Estimates from a network trained on simulations (not calculations)

ML-HSEsol gives the mercury molybdenum oxide HgMoO₄ (P2/c) a static dielectric constant of 14.7.
ML-DFT-HSE06 predicts that Nb_Mo in BaMo₄O₈(PO₄)₂ (I4̄2m) (remark: further charges may be stable) has a transition level above valence band (0/-1) of 2.32 eV.
ML-r²SCAN+rVV10 predicts that Be₆SiP₂S (P4̄m2) (T/K = 300) has an isotopically pure lattice thermal conductivity of 18.4 W/(m K).
ML-DFT-r2SCAN gives intermetallic Sr₂Rh (Pnma) a phonon-limited resistivity at 300 K of 46.4 μΩ cm.
ML-DFT-r2SCAN gives the barium magnesium tungsten nitride Ba₂MgWN₄ (Pmmn) a hole mass of 1.55 m_e.
ML-r²SCAN with HSE06 band edges predicts that Ni₂Si on top of AlN(0001) (remark: this method failed a lab check) has an electron barrier of 2.72 eV.
ML-r²SCAN+rVV10 gives a-Sn₀.₆Ge₀.₃₃Hf₀.₀₇O₂ (remark: a learned potential made the glass) a density of 6.02 g/cm³.
ML-DFT-r2SCAN gives Sc3V9Co (P1) a bulk modulus of 112 GPa.
ML-DFT-HSE06 gives Y₂V₄C₃S₃ (C2/c) a predicted band gap of 0.00 eV.
ML-HSE06, on the structure from r²SCAN+rVV10 gives Sb₂TeSe₂ (R3̄m) an electronic permittivity in HSE06 of 26.8.
ML-DFT-r2SCAN gives the lead chromium fluoride PbCrF₅ (Pbcm) a static dielectric constant of 14.6.
ML-DFT-r2SCAN predicts that the (010) surface of Be2TiSiN4 (Pmn21) has an adsorption energy of F by r2SCAN of 0.40 eV.
ML-DFT-r2SCAN predicts that a-Si–B–N (18 at.% Si, 30 at.% B and 52 at.% N) (remark: a learned potential made the glass) has a formation energy of -1.05 eV/atom.
ML-r²SCAN+rVV10 gives a-La₀.₆₁Al₀.₂₂Hf₀.₁₇O₁.₅₈₅ (remark: a learned potential made the glass) a density of 6.27 g/cm³.
ML-r²SCAN+rVV10 gives Pb₃SiO₅ (P2₁) a bulk modulus of 41.1 GPa.
ML-r²SCAN+rVV10 predicts that amorphous Si59Ca38N3 oxynitride with 85% N (remark: a learned potential made the glass) has a formation energy of -1.55 eV/atom.